Estimated by a model fitted to DFT

With ML-estimated HSE06, we obtain for Ti on B's site next to Zn on B's site in h-BN (P63/mmc) (remark: shallow levels aren't counted) a transition level above valence band (+1/0) of 0.75 eV. With surrogate HSE06, we obtain for barium diffusing interstitially in polar orthorhombic hafnium dioxide (Pca21) (+2 charge state) a migration barrier of 2.08 eV. Calculations on Ag on Si's site next to B on Si's site in diamond cubic Si (Fd-3m) with ML-estimated HSE06 yield a binding energy (positive if they attract) (Ag_Si(0) + B_Si(-1) → Ag_Si–B_Si(-1)) of 0.27 eV. With estimated r2SCAN, we obtain for selenium diffusing interstitially in magnesia (+2 charge state) a migration barrier of 1.37 eV. With surrogate HSE06, we obtain for the magnesium-fluorine pair (Mg_Be–F_i) in wurtzite beryllia (P63mc) a binding energy (positive if they attract) (Mg_Be(0) + F_i(0) → Mg_Be–F_i(0)) of 0.71 eV. With surrogate HSE06, we obtain for B on Zn's site next to interstitial Be in cubic ZnSe (remark: shallow levels aren't counted) a transition level above valence band (+3/+1) of 1.19 eV. With ML-HSE06, we obtain for the iron-hafnium pair (Fe_Ga–Hf_Ga) in gallium(III) nitride (remark: shallow levels aren't counted) a transition level above valence band (+1/0) of 2.14 eV. With estimated HSE06, we obtain for the vacancy-beryllium pair (Va_Ga–Be_i) in beta-gallia (C2/m) (remark: shallow levels aren't counted) a transition level above valence band (+2/+1) of 0.77 eV.